Q: What does ML-r²SCAN+rVV10 give for amorphous B76La24 oxide (remark: a learned potential made the glass)?
A: The mass density is 3.58 g cm⁻³.